gallium tin selenide Ga$_4$SnSe$_7$ (space group Pc) / ML-r2SCAN+rVV10 / modulus of rigidity (G): 18 GPa
Mn(H$_2$PO$_4$)$_2$·4H$_2$O (space group P$\bar{1}$) / ML-r2SCAN+U / modulus of rigidity (G): 16 GPa
Li2YTaAl2Ir2 (space group Cc) / ML-DFT-r2SCAN / modulus of rigidity (G): 67 GPa
YNb$_4$Ag$_7$Te$_{16}$Au$_8$I$_4$ (space group P2$_1$/c) / ML-r2SCAN+rVV10 / modulus of rigidity (G): 12 GPa
Sr3LaWN5 (space group P21) / ML-DFT-r2SCAN / modulus of rigidity (G): 30 GPa
La3Gd4ScO12 (space group P4) / ML-DFT-r2SCAN / modulus of rigidity (G): 58 GPa
lead magnesium nickel oxide PbMgNiO$_4$ (space group Imma) / ML-r2SCAN+U / modulus of rigidity (G): 57 GPa
lanthanum uranium molybdenum oxide LaUMoO$_6$ (space group P$\bar{3}$1c) / ML-r2SCAN+U / modulus of rigidity (G): 43 GPa